Machine-learning estimates, not calculations

tungstenite (tungsten(IV) sulfide) (P63/mmc), substitutional Se on the S site paired with substitutional Al on the W site (Se(S)–Al(W))
functional: ML-estimated HSE06
remark: shallow levels aren't counted
(−2/−3) level's depth below the conduction band minimum: 0.49 eV

α-quartz silicon(IV) oxide (P3221), interstitial H paired with substitutional Al on the Si site (H(i)–Al(Si))
functional: ML-estimated HSE06
remark: shallow levels aren't counted
donor ionization energy (+1/0): 7.63 eV